Estimates from a network trained on simulations for real and hypothetical materials (not calculations):

Task: estimate the ML-DFT-r2SCAN result for triclinic Ag<sub>2</sub>Au<sub>5</sub>Pt<sub>4</sub> (space group No. 2).
Answer: compression modulus 177 GPa

Task: estimate the ML-DFT-r2SCAN result for B and Ga on each other's sites in GaBF4 (space group Pnma) (charge: 0).
Answer: antisite pair formation energy (nearby sites) 2.7 eV